Surrogate-model predictions:

Formula, Symmetry, System, Theory, Remark, Result
BaSSe2Zr, Pnma, "(201) surface plane, from the bulk band edges", ML-HSE06 hybrid DFT, -, ionization potential 5.70 eV
tetragonal K2PdCl4(001) grown on orthorhombic SrCaSn(100), -, -, ML-r2SCAN+rVV10 with HSE06 band edges, -, VBM of K2PdCl4 relative to SrCaSn -3.08 eV
amorphous Ge0.6Si0.08Se0.32, -, -, ML-r2SCAN+rVV10, a learned potential made the glass, Young's modulus 52.7 GPa
CF12Si4, I23, -, ML-r2SCAN meta-GGA, -, electron band mass 0.78 m₀